# Machine-learning estimates for real and hypothetical materials (not simulated directly)

Formula & Space group & Functional & Static dielectric constant ε_0 \\
\hline
ZnTeO₄ & P2/c & ML-hybrid DFT (HSE06) & 12.8 \\
Ta₃Ba₁₂SeS₂O₂₄ & P1 & ML-r²SCAN and HSE06 & 18.4 \\
TcMoCsO₇ & Cmc2₁ & ML-r²SCAN, with HSE06's ε∞ & 8.9 \\
WNiRa₂O₆ & Fm-3m & ML-hybrid DFT (HSE06) & 20.2 \\
TaBiBa₂S₆ & P-1 & ML-r²SCAN and r²SCAN+rVV10 & 77 \\
In4SiS4 & I-4 & ML-HSEsol & 18.6 \\
PdCa₂O₃ & C2/m & ML-DFT (r2SCAN) & 14.0 \\
Ca₄Sr₃Si₄B₄O₂₁ & P2₁ & ML-DFT (r2SCAN) & 9.8 \\
Pb₂SnK₄F₁₄ & P-1 & ML-DFT (r2SCAN) & 8.9 \\
SrTiAl2B2O9 & P21/m & ML-DFT (r2SCAN) & 11.5 \\
Mn3Cd2Fe5S10 & Pmn21 & ML-r²SCAN+rVV10, with HSE06's ε∞ & 9.2 \\
ordered Rb₃I₀.₂₅Cl₀.₇₅O₅ & R3 & ML-DFT (r2SCAN) & 6.8 \\